Machine-learning estimates, not calculations

crystal & functional & remark & work of separation [J/m²] \\
\hline
tetragonal MnPd(110) on top of cubic BaZrO$_{3}$(110) & surrogate r2SCAN+rVV10 & this method failed a lab check: work of separation & 1.34 \\
F-43m SiC(100) on Pnma YCuS2(100) & surrogate r2SCAN+rVV10 & - & 2.24 \\
Pm-3m TmIn3(100) on C2/m Nb2Se(100) & surrogate r2SCAN+rVV10 & - & 1.69 \\
P4/mbm Hf3Ge2(110) on Fd-3m Lu2Sn2O7(110) & surrogate r2SCAN+rVV10 & this method failed a lab check: work of separation & 2.86 \\
orthorhombic antiperovskite Sr$_{3}$SiO(100) on top of tetragonal BaTe$_{2}$(112) & surrogate r2SCAN+rVV10 & - & 1.18 \\
Cu(111) on top of NaTaO$_{3}$(001) & surrogate r2SCAN+rVV10 & this method failed a lab check: a work of adhesion's change between two substrates & 0.8 \\
Pnma PdGe(111) on Pnma MgB4(001) & surrogate r2SCAN+rVV10 & this method failed a lab check: work of separation & 2.72 \\
Al(111) on top of V-terminated V$_{3}$Si(001) & surrogate r2SCAN+rVV10 & this method has passed no lab check, and failed one on pairs that react & 3.3 \\
hexagonal Hf(10-11) on top of β-Ag$_{2}$MoO$_{4}$(111) & surrogate r2SCAN+rVV10 & this method failed a lab check: work of separation & 3.96 \\
orthorhombic Ag$_{2}$SO$_{4}$(011) on top of cubic TiCoSb(110) & surrogate r2SCAN+rVV10 & - & 1.86 \\
hexagonal MgB$_{2}$(10-10) on top of orthorhombic KO(110) & surrogate r2SCAN+rVV10 & this method failed a lab check: work of separation & 2.05 \\
orthorhombic PdGe(011) on top of orthorhombic Sr$_{3}$As$_{4}$(010) & surrogate r2SCAN+rVV10 & this method failed a lab check: work of separation & 1.06 \\